Rough figures, taken from calculations and perturbed at random

Calculations on Ga$_\text{Si}$-Be$_\text{Si}$ in 4H-SiC in P6$_3$mc, no. 186 with approximate HSE06 yield an acceptor ionization energy (-/0) of 0.12 eV.